{"formula": "CdIn2GeAs4", "sg": "I-42m", "case": "Bi on Ge's site", "xc": "ML-HSE06", "remark": "further charges may be stable", "transition level above valence band (+1/0) [eV]": 0.47}
{"formula": "Ba2ZrO4(001)/6H SiC(10-10) stack", "xc": "ML-r²SCAN+rVV10 with HSE06 band edges", "valence offset (film less substrate) [eV]": -1.91}
{"formula": "NiSbO(AsO4)2", "sg": "Pnma", "xc": "ML-r²SCAN+U", "mean electron effective mass [m_e]": 4.4}
{"formula": "a-Si32.9B4.1O45.4N17.7", "xc": "ML-r²SCAN with HSE06's shift", "remark": "a learned potential made the glass; this method failed a lab check", "estimated Tauc gap [eV]": 5.51}
{"formula": "ordered Mg0.75Zn0.25Te", "sg": "I-42m", "case": "(105) face", "xc": "ML-r²SCAN", "surface energy [J/m2]": 0.40}
{"formula": "interface of GaAs1−xSbx (x = 0.5) with GaAs, strained to In0.25Ga0.75As (001)", "xc": "ML-HSE06 with spin–orbit coupling", "remark": "this method failed a lab check", "electron barrier from the first layer into the second [eV]": -0.23}
{"formula": "yttrium titanium indium nitride YTi2InN4", "sg": "I4mm", "xc": "ML-r²SCAN, quasi-harmonic to first order", "mean linear thermal expansion at 300 K by r2SCAN [10⁻⁶/K]": 9.4}
{"formula": "YZn intermetallic", "sg": "Pm-3m", "xc": "ML-r²SCAN", "estimated band gap [eV]": 0.00}
{"formula": "aluminum monoselenide", "sg": "R3m", "case": "Se-site N", "xc": "ML-r²SCAN+rVV10 with HSE06 band edges", "remark": "further charges may be stable", "transition level above valence band (0/-1) [eV]": 0.42}
{"formula": "LaP(100)/CaS(100) stack", "xc": "ML-r²SCAN+rVV10 with HSE06 band edges", "valence offset (film less substrate) [eV]": 1.78}
{"formula": "C6H4Ag2AsNO6", "sg": "P21", "xc": "ML-r²SCAN+rVV10", "hole mass [m_e]": 3.8}
{"formula": "Cd4O3S", "sg": "Aem2", "case": "(100) face", "xc": "an ML model of the study of adsorption in HSE06 (starting from r²SCAN+rVV10's structures)", "adsorption energy of O by HSE06 [eV]": 3.27}
{"formula": "carbon", "sg": "P63/mmc", "case": "isolated Mn solute atom", "xc": "ML-r²SCAN+rVV10", "heat of solution from its element [eV]": 5.04}
{"formula": "TiVGeC", "sg": "P63mc", "xc": "ML-r²SCAN", "phonon-limited resistivity at 300 K [μΩ cm]": 23.3}
{"formula": "SrCl2(111)/K3Bi(0001) stack", "xc": "ML-r²SCAN+rVV10 with HSE06 band edges", "valence offset (film less substrate) [eV]": -5.61}
{"formula": "Rb2Ba2Nb4MoO16", "sg": "R-3", "xc": "ML-r²SCAN", "remark": "without LO-TO splitting", "highest zone-center phonon frequency [cm-1]": 901}
{"formula": "SrWO4(001) grown on YCuO2(10-10)", "xc": "ML-r²SCAN+rVV10", "remark": "this method failed a lab check", "work of separation [J/m²]": 0.91}
{"formula": "Cu(111) deposited on LiYF4(101) (scheelite structure)", "xc": "ML-r²SCAN+rVV10 with HSE06 band edges", "electron barrier [eV]": 4.34}
{"formula": "SnNb6Se8", "sg": "P-3", "case": "neutral Nb vacancy, Nb-rich", "xc": "ML-r²SCAN", "formation energy [eV]": 1.47}
{"formula": "Li(110) deposited on Al2O3(11−20) (corundum structure)", "xc": "ML-r²SCAN+rVV10 with HSE06 band edges", "electron barrier [eV]": 2.28}
{"formula": "Zr10Sc8Si12Mo9W6", "sg": "P3m1", "xc": "ML-r²SCAN", "bulk modulus [GPa]": 165}
{"formula": "Sc2FePdBi2 intermetallic", "sg": "I-42d", "xc": "ML-r²SCAN", "remark": "without LO-TO splitting", "highest zone-center phonon frequency [cm-1]": 228}
{"formula": "lithium cobalt sulfide LiCoS4", "sg": "P21/c", "xc": "ML-r²SCAN", "bulk modulus [GPa]": 69}
{"formula": "TlMg5Cd2InSe8", "sg": "P2/m", "case": "In vacancy", "xc": "ML-HSE06", "remark": "further charges may be stable", "transition level above valence band (0/-1) [eV]": 0.11}
{"formula": "NaNi2SbAs2", "sg": "P63/mmc", "case": "(10-13) face", "xc": "ML-r²SCAN", "adsorption energy of H2O by r2SCAN [eV]": -0.53}
{"formula": "a-La0.9Sr0.1O1.45/ML WSe2", "xc": "ML-r²SCAN with hybrid band edges", "remark": "a learned potential made the glass; this method failed a lab check", "electron barrier [eV]": 3.07}
{"formula": "GaSe(0001) [P63/mmc]/GdNbO4(110) stack", "xc": "ML-r²SCAN+rVV10 with HSE06 band edges", "remark": "4f levels left out", "valence offset (film less substrate) [eV]": 0.82}
{"formula": "a-Si15.3B13.5P4.6Zn2.1O64.5", "xc": "ML-r²SCAN+rVV10", "remark": "a learned potential made the glass", "Young's modulus [GPa]": 45.2}
{"formula": "actinium oxychloride", "sg": "P4/nmm", "xc": "ML-r²SCAN", "estimated band gap [eV]": 4.96}
{"formula": "C12H19Cl3O2", "sg": "P21", "case": "neutral O vacancy, O-rich regime", "xc": "ML-HSE06", "formation energy [eV]": 2.61}
{"formula": "Pnma SnSe(100) on I-42d CdGeAs2(100)", "xc": "ML-r²SCAN+rVV10 with HSE06 band edges", "valence offset (film less substrate) [eV]": -0.26}
{"formula": "CsCr5S8", "sg": "C2/m", "xc": "ML-r²SCAN", "hole mass [m_e]": 2.41}